formula & space group & functional & absorption of a small sphere in water (400 to 700 nm) [μm²/μm³] \\
\hline
BaPdZn2Ga & Imm2, orthorhombic & ML-DFT (r2SCAN) & 24.4 \\
SrY2Sn2 & P4/mbm & ML-r2SCAN+rVV10 & 16.7 \\
ScRuIrGa & F-43m, cubic & ML-DFT (r2SCAN) & 13.9 \\
Ga2IrPd2PtRh2 & Pmmm & ML-DFT (r2SCAN) & 12.3 \\
Sc3Rh2AuAl3 & P-62m & ML-DFT (r2SCAN) & 15.1 \\
In3Mg2Ga7 & R-3m, rhombohedral & ML-DFT (r2SCAN) & 4.56 \\
V2PdSb3 & P-4m2, tetragonal & ML-DFT (r2SCAN) & 10.8 \\
Y6Ag23Sb & Fm-3m & ML-DFT (r2SCAN) & 26.4 \\
LaY2Ir2 & P4/mbm & ML-DFT (r2SCAN) & 12.9 \\
CaLa2Co & Cmcm, orthorhombic & ML-DFT (r2SCAN) & 19.7 \\
Ga6CoSb2 & P-62m, hexagonal & ML-r2SCAN+rVV10 & 8.00 \\
Dy4PtTeSe2 & P2/m, monoclinic & ML-r2SCAN+rVV10 & 15.9 \\
RbHf6Sc6N10 & C2/m, monoclinic & ML-r2SCAN+rVV10 & 28.4 \\
Zr6Sc4Sn4Pd & P-62m, hexagonal & ML-DFT (r2SCAN) & 16.6 \\
Ni3VTe4 & Pmm2, orthorhombic & ML-DFT (r2SCAN) & 18.6 \\
Ba5Mg4In & P4/mmm, tetragonal & ML-DFT (r2SCAN) & 30.8 \\
Ti2InPt & Cmmm, orthorhombic & ML-DFT (r2SCAN) & 15.9 \\
La3Ge3Br2 & C2/m, monoclinic & ML-r2SCAN+rVV10 & 12.3 \\
Ca5Zn & P4/mmm & ML-DFT (r2SCAN) & 62.8 \\
ScZrMgNi & P4mm & ML-DFT (r2SCAN) & 17.5 \\
Sr2Ca3Zn12Cu18Sn10 & P4/mmm, tetragonal & ML-DFT (r2SCAN) & 15.6 \\
Mn4Al5Sn & P4/nmm, tetragonal & ML-DFT (r2SCAN) & 14.1 \\
Y24In2SnPd4Pt2 & C2/m, monoclinic & ML-DFT (r2SCAN) & 21.2 \\
PdAuAl4 & C2/m, monoclinic & ML-DFT (r2SCAN) & 12.3 \\